Formula  Space group  Case  Functional  Remark  Result
ZrHgCu2Te2Se2 (105) surface  I-4m2, tetragonal  -  ML-r²SCAN  -  ionization potential 5.14 eV
a-ZrO2–La2O3–SiO2–BaO (37.6 mol% ZrO2, 17.6 mol% La2O3, 24.7 mol% SiO2, 20 mol% BaO)  -  -  ML-r²SCAN+rVV10  a learned potential made the glass  ρ 5.14 g/cc
crystalline Sr3Ca on amorphous HfSiO4  -  -  ML-r²SCAN  a learned potential made the glass; this method failed a lab check  effective work function 3.60 eV
W6RbC9  P-62m, hexagonal  -  ML-r²SCAN  -  modulus of elasticity in shear 67 GPa
PdAgSe2  R-3m, rhombohedral  -  ML-r²SCAN  -  modulus of elasticity in shear 21.5 GPa
Ti3Hg2O8 (11-1) surface  C2/c, monoclinic  from the bulk band edges  ML-r²SCAN  -  ionization potential 7.09 eV
ZnSb2H12  P-1, triclinic  -  ML-HSE06  -  optical permittivity ε_opt 3.12
Sb(01-12)–1L GeS interface  -  -  ML-r²SCAN+rVV10 with HSE06 band edges  this method failed a lab check  electron barrier height 1.14 eV